# Output of a DFT surrogate for materials that may not exist

interface of In0.4375Ga0.5625As with In0.75Al0.25As, strained to InP (001) by ML-HSE06 + SOC (remark: this method failed a lab check) -> electron barrier from the first layer into the second 0.17 eV
interface of ZnS0.9375Te0.0625 with ZnS0.5625Se0.4375, strained to In0.9375Al0.0625As (001) by ML-HSE06 + SOC (remark: this method failed a lab check) -> electron barrier from the first layer into the second 0.08 eV
interface of Zn0.5Cd0.5Se with Al0.375Ga0.625As0.625Sb0.375, strained to GaP (001) by ML-HSE06 + SOC (remark: this method failed a lab check) -> electron barrier from the first layer into the second 0.40 eV
interface of CdS0.4375Se0.4375Te0.125 with CdS0.3125Te0.6875, strained to In0.0625Al0.9375Sb (001) by ML-HSE06 + SOC (remark: this method failed a lab check) -> electron barrier from the first layer into the second 0.26 eV
Al0.6875Ga0.3125As0.6875P0.3125/AlAs0.125P0.875 on Al0.75Ga0.25P(001) by ML-HSE06 + SOC (remark: this method failed a lab check) -> electron barrier from the first layer into the second -0.23 eV
interface of Hg0.5Mg0.5Se0.125Te0.875 with In0.8125Al0.1875Sb, strained to InSb (110) by ML-HSE06 + SOC (remark: this method failed a lab check) -> electron barrier from the first layer into the second -0.03 eV
interface of In0.6875Ga0.3125As with In0.1875Ga0.8125As0.875P0.125, strained to InP (001) by ML-HSE06 + SOC (remark: this method failed a lab check) -> electron barrier from the first layer into the second 0.26 eV
Al0.0625Ga0.9375Sb/CdSe on CdS0.5625Te0.4375(110) by ML-HSE06 + SOC (remark: this method failed a lab check) -> electron barrier from the first layer into the second -0.70 eV
In0.1875Al0.8125As0.8125P0.1875/In0.25Al0.75P on InP(001) by ML-HSE06 + SOC (remark: this method failed a lab check) -> electron barrier from the first layer into the second -0.21 eV
interface of In0.4375Ga0.5625As with In0.375Al0.3125Ga0.3125As, strained to AlAs0.75Sb0.25 (001) by ML-HSE06 + SOC (remark: this method failed a lab check) -> electron barrier from the first layer into the second 0.32 eV
CdO/Cd0.125Zn0.875O on ZnO(0001) by ML-HSE06 + SOC (remark: this method failed a lab check) -> electron barrier from the first layer into the second 0.91 eV
interface of In0.5625Al0.4375As0.875P0.125 with AlP0.4375Sb0.5625, strained to InP (001) by ML-HSE06 + SOC (remark: this method failed a lab check) -> electron barrier from the first layer into the second 0.22 eV
interface of GaN with In0.125Al0.875N, strained to Mg0.1875Zn0.8125O (0001) by ML-HSE06 + SOC (remark: this method failed a lab check) -> electron barrier from the first layer into the second 0.67 eV
interface of AlAs0.125Sb0.875 with Al0.375Ga0.625As, strained to GaSb (001) by ML-HSE06 + SOC (remark: this method failed a lab check) -> electron barrier from the first layer into the second -0.81 eV
interface of Al0.375Ga0.625P with In0.1875Al0.25Ga0.5625As0.9375Sb0.0625, strained to In0.0625Al0.9375P (001) by ML-HSE06 + SOC (remark: this method failed a lab check) -> electron barrier from the first layer into the second 0.04 eV
GaP/Al0.5Ga0.5As0.25P0.75 on GaAs(001) by ML-HSE06 + SOC (remark: this method failed a lab check) -> electron barrier from the first layer into the second -0.02 eV